According to ML-r²SCAN, Ba3SrYAg2O2F9 (space group P21/m) has a total (electronic + ionic) dielectric constant of 13.